orthorhombic strontium orthoplumbate [Pbam, no. 55]
functional: ML-DFT (r2SCAN)
electronic polarizability αe: 13.5 Å³ per formula unit

La2Ga2Hg3Br11Cl [P21/c]
functional: ML-r²SCAN and r²SCAN+rVV10
electronic polarizability αe: 72 Å³ per formula unit

Be2HgCu2Se5 [Imm2]
functional: ML-r²SCAN and r²SCAN+rVV10
electronic polarizability αe: 34.2 Å³ per formula unit

rhombohedral CaZn(HfO3)2 [R3, no. 146]
functional: ML-hybrid DFT (HSE06)
electronic polarizability αe: 14.3 Å³ per formula unit